compound  space group  system  functional  remark  result
bilayer CdBr2O6  -  -  ML-r2SCAN+rVV10  this method failed a lab check  ideal work of separation 0.557 J/m²
BaCaGe  No. 62  -  ML-r²SCAN  -  lattice contribution to the thermal conductivity at 300 K (directional average, single isotope per element, r2SCAN + BTE) 1.54 W/m-K
Fe$_{3}$SeO$_{8}$  No. 3  -  ML-r2SCAN+U  -  shear modulus 91 GPa
W  Im-3m  dilute Ga solute  ML-r²SCAN  -  enthalpy of solution from the pure element 0.75 eV
amorphous B61Y23Ti11Bi5 oxide  -  -  ML-r2SCAN+rVV10  a learned potential made the glass  density 3.68 g/cm³
a-As$_{25}$Te$_{19}$Se$_{56}$  -  -  an ML model of a learned potential  -  density 4.58 g/cm³
HgAl$_{2}$Te$_{3}$S  No. 1  missing tellurium atom  ML-r2SCAN+rVV10 with HSE06 band edges  further charges may be stable  (0/-) charge transition level above the VBM 1.41 eV
CuPd(110) on TaC(001) (rock salt structure)  -  -  ML-r2SCAN+rVV10  this method failed a lab check  work of separation W$_{sep}$ 2.87 J/m²
a-Ge$_{47}$Se$_{31}$S$_{22}$  -  -  ML-r2SCAN+rVV10  a learned potential made the glass  Young's modulus E 30.4 GPa
Ni$_{2}$GeTe$_{3}$  No. 11  -  ML-r2SCAN+rVV10  -  predicted energy gap 0.00 eV
Au$_{15}$Si$_{2}$  No. 148  (10$\bar{1}$1)-oriented surface  ML-r²SCAN  -  work function 5.01 eV
spinel ZnRh$_{2}$O$_{4}$  -  -  ML-HSE06  -  ε$_{∞}$ 5.75
ordered Mg$_{0.5}$Zn$_{0.5}$SiSb$_{2}$  No. 2  -  ML-HSEsol  without LO-TO splitting  ω$_{max}$(Γ) 376 cm⁻¹
monolayer SnO on Au(110)  -  -  ML-r2SCAN+rVV10  -  unrelaxed W$_{sep}$ 1.25 J/m²
interface between CrRh and a-ZrO$_{2}$  -  -  ML-r²SCAN  a learned potential made the glass  rigid work of separation 2.55 J/m²
a-(WO$_{3}$)$_{0.889}$(Al$_{2}$O$_{3}$)$_{0.111}$  -  -  ML-r2SCAN+rVV10  a learned potential made the glass  Young's modulus E 39.5 GPa